Rough figures, taken from calculations and perturbed at random.

For a system consisting of a Se–F defect pair (Se_Si–Fᵢ) in diamond cubic silicon, the approximate DFT-HSE06 E_bind (Se_Si⁺¹ + Fᵢ⁻¹ ⇌ (Se_Si-Fᵢ)⁰, positive = bound) is 0.80 eV.
Estimated E_bind (p-type limit, EF = Ev, positive = bound) for a Be–C defect pair (Be_Al–C_As) in zinc blende aluminum arsenide (remark: Be_Al–C_As(0) may not be converged) (approximate DFT-HSE06): 0.0 eV.
Property: E_bind (Ge_Si⁰ + P_Si⁺¹ ⇌ (Ge_Si-P_Si)⁺¹, positive = bound); system: Ge on Si's site next to P on Si's site in beta-Si3N4 (P63/m); approximate DFT-r2SCAN value: about 0.44 eV.
Applied to a Sc–vacancy defect pair (Sc_Ga–Vac_N) in wurtzite gallium nitride, approximate DFT-HSE06 gives the E_bind (Sc_Ga⁰ + Vac_N⁺² ⇌ (Sc_Ga-Vac_N)⁺², positive = bound) as 0.14 eV.
Density functional theory with approximate DFT-HSE06 puts the E_bind (O_P⁺¹ + Sn_In⁺¹ ⇌ (O_P-Sn_In)⁺², positive = bound) for an O–Sn defect pair (O_P–Sn_In) in zinc blende indium phosphide (F-43m, No. 216) at about -0.5 eV.
With approximate PBE0, the E_bind (Zn_Al⁻¹ + Zn_Al⁰ ⇌ (Zn_Al-Zn_Al)⁻¹, positive = bound) for a Zn–Zn defect pair (Zn_Al–Zn_Al) in w-aluminum nitride is about 0.7 eV.
